Estimated by a model fitted to DFT

Calculations on the tetragonal PdHg(101)/orthorhombic Ba3P4(010) interface with ML-predicted r2SCAN+rVV10 (remark: this method failed a lab check: work of separation) yield an interface separation energy of 1.06 J/m².
With ML-predicted r2SCAN+rVV10, we obtain for P-3m1 Zr5Te6(11-20) on I4/mmm Pt2Si(101) an interface separation energy of 2.34 J/m².
With ML-predicted r2SCAN+rVV10, we obtain for the hexagonal LiPd(0001)/orthorhombic Pd3Te2(010) interface an interface separation energy of 2.32 J/m².
Calculations on a film of Pt(001) on N-terminated Ta2N(11−21) (ε-Fe2N type) with ML-predicted r2SCAN+rVV10 (remark: this method has passed no lab check, and failed one on pairs that react) yield a work of interfacial separation per unit area of 3.3 J/m².
With ML-predicted r2SCAN+rVV10, we obtain for the orthorhombic Cr3C2(001)/monoclinic Ag2ZnSiO4(010) interface (remark: this method failed a lab check: work of separation) an interface separation energy of 2.41 J/m².
Calculations on I4/mmm TiGa3(001) on Fd-3m Fe3O4(100) with ML-predicted r2SCAN+rVV10 yield an interface separation energy of 2.29 J/m².
With ML-predicted r2SCAN+rVV10, we obtain for P6/mmm FeSn(20-21) on C2/m CuAl(11-2) an interface separation energy of 2.27 J/m².
With ML-predicted r2SCAN+rVV10, we obtain for the cubic NbRh3(110)/hexagonal Hf(10-11) interface an interface separation energy of 5.39 J/m².
Calculations on Cmcm NbB(111) on Fm-3m ZrN(100) with ML-predicted r2SCAN+rVV10 yield an interface separation energy of 2.84 J/m².
Calculations on the rhombohedral LiPb(10-11)/hexagonal CoSn(10-10) interface with ML-predicted r2SCAN+rVV10 yield an interface separation energy of 1.7 J/m².
With ML-predicted r2SCAN+rVV10, we obtain for the orthorhombic V2C(010)/cubic PdGa(110) interface an interface separation energy of 3.51 J/m².
With ML-predicted r2SCAN+rVV10, we obtain for P63/mmc Li3P(10-10) on I-42m Cu2CdSnTe4(101) an interface separation energy of 0.81 J/m².